Calculated results with some random noise added

{"formula": "m-HfO2", "case": "Nb-on-Hf substitution with Ca occupying one Hf site as its nearest neighbour", "xc": "approximate HSE06", "complex binding energy, Ca_Hf(-2) + Nb_Hf(0) → Ca_Hf–Nb_Hf(-2) [eV]": 0.03}
{"formula": "α-Al2O3", "case": "nearest-neighbour configuration of N substituting for O and Zn occupying one Al site", "xc": "approximate HSE06", "remark": "N_O–Zn_Al(+4) may not be converged", "binding energy (positive if they attract) (N_O(+3) + Zn_Al(+1) → N_O–Zn_Al(+4)) [eV]": 1.59}
{"formula": "4H-SiC", "case": "complex of a silicon-on-carbon antisite defect and a substitutional vanadium impurity at the silicon site", "xc": "approximate DFT-HSE06", "binding energy of the complex (positive means attraction) for Si_C⁺¹ + vanadium_Si⁺¹ + h⁺ ⇌ (Si_C–vanadium_Si)⁺³ [eV]": 1.63}